{"compound": "scandium dodecaboride deposited on indium arsenide (001)", "method": "ML-r2SCAN", "specific interface energy γi [J m-2]": 1.57}
{"compound": "orthorhombic Ca5 Pt2 Rh1", "space_group": "Pbam, #55", "method": "ML-r2SCAN", "formation energy from the elements [eV/atom]": -0.68}
{"compound": "interface of indium phosphide with In₀.₄₃₇₅Al₀.₅₆₂₅As₀.₅P₀.₅ (substrate: GaAs(001))", "method": "ML-HSE06+SOC", "remark": "this method failed a lab check", "conduction band step from the first layer to the second layer [eV]": 0.39}
{"compound": "rhombohedral Al4 C3", "space_group": "R-3m, #166", "system": "Mg-on-Al substitution (Mg_Al), in the growth regime where the defect forms most readily", "method": "ML-r2SCAN with HSE06 band edges", "remark": "further charges may be stable", "E_form (EF at midgap) [eV]": 0.37}